glassy B2O3-HfO2 (molar ratio 72.4:27.6) by ML-r2SCAN+rVV10 (remark: a learned potential made the glass) => Young's modulus 47.1 GPa
Pt(111)/CuPN2(100) interface by ML-r2SCAN+rVV10 with HSE06 band edges (remark: this method failed a lab check) => electron barrier 2.24 eV
monolayer BiOI contacted by RhTe2 by ML-r2SCAN+rVV10 with HSE06 band edges (remark: this method failed a lab check) => electron barrier 0.19 eV
pyrochlore Sc2Ge2O7 by an ML model of an optimally tuned hybrid with spin-orbit coupling => estimated band gap 6.24 eV